Machine-learning estimates, not calculations

Calculations on a tin-on-gallium substitution next to a molybdenum-on-gallium substitution (SnGa–MoGa) in zinc blende gallium arsenide with ML-HSE06 yield a binding energy (energy cost of separating the pair) for neutral defects of 0.49 eV.
With surrogate HSE06, we obtain for a scandium-on-gallium substitution next to a phosphorus-on-gallium substitution (ScGa–PGa) in wurtzite gallium nitride in P6₃mc, #186 a binding energy (energy cost of separating the pair) for Fermi level in the middle of the gap of 0.19 eV.
Calculations on interstitial nitrogen next to an yttrium-on-hafnium substitution (Nᵢ–Y_Hf) in HfO₂ (hafnia) in Pca2₁, #29 with ML-predicted HSE06 yield a binding energy (energy cost of separating the pair) for Y_Hf⁻¹ + Nᵢ⁻¹ → (Y_Hf-Nᵢ)⁻² of 0 eV.
With ML-HSE06, we obtain for the oxygen vacancy next to a silver-on-titanium substitution (VO–AgTi) in anatase titanium dioxide in I4₁/amd, #141 a binding energy (energy cost of separating the pair) for neutral defects of 5.39 eV.
Calculations on interstitial lithium next to a nitrogen-on-phosphorus substitution (Liᵢ–N_P) in zinc blende indium phosphide in F-43m, #216 with ML-HSE06 yield a binding energy (energy cost of separating the pair) for N_P⁰ + Liᵢ⁺¹ → (N_P-Liᵢ)⁺¹ of 0 eV.
Calculations on interstitial vanadium next to a magnesium-on-germanium substitution in alpha-quartz germania in P3₁21, #152 with surrogate HSE06 yield a binding energy (energy cost of separating the pair) for Mg_Ge⁻² + vanadiumᵢ⁺² → (Mg_Ge-vanadiumᵢ)⁰ of 3.75 eV.
With ML-predicted HSE06, we obtain for a native carbon interstitial next to a substitutional cobalt atom (Cᵢ–Co_C) in cubic diamond (carbon) a binding energy (energy cost of separating the pair) for Fermi level at the conduction band minimum of 3.23 eV.
Calculations on a niobium-on-aluminum substitution next to a manganese-on-aluminum substitution (NbAl–MnAl) in wurtzite aluminum nitride with surrogate HSE06 yield a binding energy (energy cost of separating the pair) for Mn_Al⁻¹ + Nb_Al⁺¹ → (Mn_Al-Nb_Al)⁰ of 0.99 eV.
With ML-estimated HSE06, we obtain for a niobium-on-boron substitution next to a lanthanum-on-boron substitution (NbB–LaB) in hexagonal boron nitride a binding energy (energy cost of separating the pair) for La_B⁰ + Nb_B⁺² → (La_B-Nb_B)⁺² of 1.15 eV.
Calculations on interstitial cobalt next to a substitutional tellurium atom (Coᵢ–Te_Si) in diamond cubic silicon in Fd-3m, #227 with ML-estimated HSE06 yield a binding energy (energy cost of separating the pair) for Te_Si⁰ + Coᵢ⁺¹ → (Te_Si-Coᵢ)⁺¹ of 0.45 eV.
Calculations on a phosphorus-on-oxygen substitution next to a copper-on-zinc substitution (PO–CuZn) in B4 zinc oxide with surrogate HSE06 yield a binding energy (energy cost of separating the pair) for Fermi level in the middle of the gap of 0.89 eV.
With ML-predicted HSE06, we obtain for interstitial copper next to interstitial carbon (Cuᵢ–Cᵢ) in 2H-tungsten disulfide in P6₃/mmc, #194 a binding energy (energy cost of separating the pair) for Fermi level in the middle of the gap of 0.87 eV.
With surrogate HSE06, we obtain for interstitial fluorine next to a calcium-on-lanthanum substitution (Fᵢ–Ca_La) in A-type lanthana a binding energy (energy cost of separating the pair) for Ca_La⁻¹ + Fᵢ⁻¹ → (Ca_La-Fᵢ)⁻² of 0.12 eV.